Estimated by a model fitted to DFT

| Crystal | Symmetry | Case | Method | Result |
|---|---|---|---|---|
| monoclinic HfO2 | - | nearest-neighbour pair of Ti occupying one Hf site and K at an interstitial site | surrogate HSE06 | charge-neutral pair binding energy 2.59 eV |
| 4H-SiC | P63mc | vanadium (V, which isn't a vacancy) on Si's site next to vanadium (V, which isn't a vacancy) on Si's site | surrogate HSE06 | association energy ((vanadium(Si)–vanadium(Si))′ from vanadium(Si)′ + vanadium(Si)×, isolated defects minus complex) 0.41 eV |